A fitted model's guesses for possibly hypothetical materials (not simulated directly)

| formula | theory | remark | valence offset (film less substrate) [eV] |
|---|---|---|---|
| film of trigonal Rb2PtC2 (11-20) on rhombohedral CdCl2 (0001) | ML-r2SCAN+rVV10 with HSE06 band edges | - | 4.9 |
| R-3m RbHoSe2(0001) on P4/nmm PbBrF(001), fit 2 | ML-r2SCAN+rVV10 with HSE06 band edges | 4f levels left out | 3.6 |